| compound | functional | remark | Schottky barrier Φn [eV] |
|---|---|---|---|
| monolayer ZrSe3 on TiS2 | ML-r²SCAN+rVV10 with HSE06 band edges | this method failed a lab check | 1.04 |
| monolayer SnS2 supported on Pd(111) | ML-r²SCAN+rVV10 with HSE06 band edges | this method failed a lab check | 0.38 |
| monolayer BiOCl supported on RuO2(110) | ML-r²SCAN+rVV10 with HSE06 band edges | this method failed a lab check | 0.52 |
| monolayer SnSe supported on Sb(01-12) | ML-r²SCAN+rVV10 with HSE06 band edges | this method failed a lab check | 0.85 |